# Machine-learning estimates for known or invented materials

formula, space group, method, remark, result
tetragonal SmNiBC, P4/nmm, ML-r²SCAN, -, bulk resistivity at room temperature 19.4 μΩ cm
amorphous tungsten oxynitride (WO1.5N), -, ML-r²SCAN, a learned potential made the glass, ε(0) 17.0